ML-r2SCAN gives a (001)-oriented surface of Ga₃Pd (Cmce) a γ_surf of 0.9 J m⁻².
ML-r2SCAN predicts that sodium yttrium oxide (P2₁/c) has a hole mass of 2.6 m_0.